Estimated by a model fitted to DFT

We ran ML-estimated HSE06 on the 1NN complex of interstitial K with a single Be atom replacing Al in θ-Al2O3 and found that its Fermi-level-dependent binding energy at the conduction band's bottom is 0.77 eV.

We ran ML-HSE06 on a nearest-neighbor pair of interstitial manganese and interstitial lithium in monoclinic ZrO2 and found that its binding energy (positive if they attract) (Li_i(+1) + Mn_i(-1) → Li_i–Mn_i(0)) is 0.51 eV.